Machine-learning estimates, not calculations

At the ML-HSE level, Si on Y's site next to interstitial N in cubic Y2O3 in Ia-3 shows a binding energy (positive if they attract) (Si_Y(+1) + N_i(-3) → Si_Y–N_i(-2)) of 2.3 eV.

According to ML-predicted HSE, an Ag–Ag defect pair (Ag_Si–Ag_Si) in zinc-blende Si0.5Ge0.5 in F-43m (ordered alloy phase) has a binding energy (positive if they attract) (Ag_Si(-2) + Ag_Si(-1) → Ag_Si–Ag_Si(-3)) of -0.12 eV.

According to surrogate HSE, a Fe–Ta defect pair (Fe_i–Ta_Zr) in monoclinic ZrO2 has a binding energy (positive if they attract) (Ta_Zr(+1) + Fe_i(+3) → Ta_Zr–Fe_i(+4)) of -0.49 eV.

At the surrogate HSE level, Cr migration by the interstitial mechanism in BeO in P63mc (wurtzite, charge +2) shows a migration barrier of 1.73 eV.

At the ML-estimated HSE level, Mo on Ge's site next to interstitial K in rutile GeO2 in P42/mnm (remark: shallow levels aren't counted) shows a transition level above valence band (+3/+2) of 1.93 eV.

At the estimated HSE level, Ca on Al's site next to Mo on Al's site in α-Al2O3 in R-3c (remark: shallow levels aren't counted) shows a transition level above valence band (-1/-2) of 6.71 eV.

According to ML-HSE, the Te–vacancy pair moving on the As sublattice in GaAs in F-43m (zinc-blende, charge state +4) has a migration barrier of 2.1 eV.

According to surrogate HSE, C on O's site next to C on O's site in wurtzite ZnO in P63mc has a binding energy (positive if they attract) (C_O(0) + C_O(+1) → C_O–C_O(+1)) of 2.74 eV.